Surrogate-model predictions

compound	symmetry	case	functional	result
wurtzite ZnO	-	Li–F defect pair (Li_{i}–F_{O})	ML-predicted HSE06	E_b (positive if bound) for neutral defects -0.54 eV
CuAu-I ordered InGaAs2	P-4m2	Hf on Ga's site next to Na on Ga's site, an ordered alloy	ML-HSE06	E_b (positive if bound) for (Hf_{Ga}–Na_{Ga}) (q = -1) formed from Hf_{Ga} (q = +1) + Na_{Ga} (q = -2) 0.56 eV
4H-SiC	-	Pd–B defect pair (Pd_{Si}–B_{Si})	estimated HSE06	E_b (positive if bound) for (B_{Si}–Pd_{Si}) (q = -1) formed from B_{Si} (q = -1) + Pd_{Si} (q = 0) 0.23 eV
monoclinic ZrO2	P21/c	P on O's site next to Si on Zr's site	ML-estimated HSE06	E_b (positive if bound) for (P_{O}–Si_{Zr}) (q = +7) formed from P_{O} (q = +7) + Si_{Zr} (q = 0) 2.48 eV